Surrogate-model predictions (not calculations).

[ML-r2SCAN+rVV10 with HSE06 band edges] film of AuSn4 (010) on Te (10-10) (remark: this method failed a lab check): Schottky barrier Φn = 0.26 eV
[ML-r2SCAN+rVV10 with HSE06 band edges] Pm-3m LaB6(111) on Fm-3m NaI(100) (remark: this method failed a lab check): Schottky barrier Φn = 1.93 eV
[ML-r2SCAN+rVV10 with HSE06 band edges] C2/m Nb6C5(11-1) on Pnma Bi2S3(100) (remark: this method failed a lab check): Schottky barrier Φn = -0.04 eV
[ML-r2SCAN+rVV10 with HSE06 band edges] film of Nb5Se4 (110) on BP (110) (remark: this method failed a lab check): Schottky barrier Φn = 1.20 eV
[ML-r2SCAN+rVV10 with HSE06 band edges] film of Al (110) on MgTa2O6 (101) (remark: this method failed a lab check): Schottky barrier Φn = 0.37 eV
[ML-r2SCAN+rVV10 with HSE06 band edges] film of SrRuO3 (100) on AlInN2 (100) [wurtzite (11-20)] (remark: this method failed a lab check): Schottky barrier Φn = 1.23 eV
[ML-r2SCAN+rVV10 with HSE06 band edges] film of RuO2 (100) on Ga2Te5 (121) (remark: this method failed a lab check): Schottky barrier Φn = 1.06 eV
[ML-r2SCAN+rVV10 with HSE06 band edges] film of TaSb2 (001) on Cu2ZnSnSe4 (100) (remark: this method failed a lab check): Schottky barrier Φn = 0.21 eV
[ML-r2SCAN+rVV10 with HSE06 band edges] film of ThTe (100) on BaWO4 (001) (remark: this method failed a lab check): Schottky barrier Φn = 0.97 eV
[ML-r2SCAN+rVV10 with HSE06 band edges] Pnma NiSi(001) on Pnma CuSbS2(001) (remark: this method failed a lab check): Schottky barrier Φn = 0.58 eV
[ML-r2SCAN+rVV10 with HSE06 band edges] film of V3B2 (100) on GeSe (100) (remark: this method failed a lab check): Schottky barrier Φn = 0.33 eV
[ML-r2SCAN+rVV10 with HSE06 band edges] Fm-3m Ac(111) on P3121 GaPO4(0001) (remark: this method failed a lab check): Schottky barrier Φn = 1.23 eV
[ML-r2SCAN+rVV10 with HSE06 band edges] I4/mmm MoSi2(110) on Fm-3m CaS(100), fit 2 (remark: this method failed a lab check): Schottky barrier Φn = 1.08 eV
[ML-r2SCAN+rVV10 with HSE06 band edges] film of Nb3Te (100) on Ba2PCl (10-14) (remark: this method failed a lab check): Schottky barrier Φn = 0.23 eV
[ML-r2SCAN+rVV10 with HSE06 band edges] film of MnPt (101) on Sr3V2O8 (0001) (remark: this method failed a lab check): Schottky barrier Φn = 0.96 eV
[ML-r2SCAN+rVV10 with HSE06 band edges] film of ZrW2 (111) on cubic GaN (110) (remark: this method failed a lab check): Schottky barrier Φn = 0.67 eV
[ML-r2SCAN+rVV10 with HSE06 band edges] film of LiGa (100) on SrO (100) (remark: this method failed a lab check): Schottky barrier Φn = 1.48 eV
[ML-r2SCAN+rVV10 with HSE06 band edges] P6/mmm NbAu2(11-20) on Cmcm Gd3NbO7(010) (remark: this method failed a lab check; 4f levels left out): Schottky barrier Φn = 1.45 eV
[ML-r2SCAN+rVV10 with HSE06 band edges] film of β-W (110) on Cu2O (111) (remark: this method failed a lab check): Schottky barrier Φn = 0.84 eV
[ML-r2SCAN+rVV10 with HSE06 band edges] film of In (101) on Zn2PN3 (100) (remark: this method failed a lab check): Schottky barrier Φn = 2.06 eV
[ML-r2SCAN+rVV10 with HSE06 band edges] film of SrMg (100) on SiC2N4 (110) (remark: this method failed a lab check): Schottky barrier Φn = 1.87 eV
[ML-r2SCAN+rVV10 with HSE06 band edges] P-31c Ti3O(10-10) on 6H SiC(10-10) (remark: this method failed a lab check): Schottky barrier Φn = 1.24 eV
[ML-r2SCAN+rVV10 with HSE06 band edges] film of LaMg3 (110) on rhombohedral Al2O3 (11-23) (remark: this method failed a lab check): Schottky barrier Φn = 3.38 eV
[ML-r2SCAN+rVV10 with HSE06 band edges] film of TiN (100) on Sr3P4 (010) (remark: this method failed a lab check): Schottky barrier Φn = 0.36 eV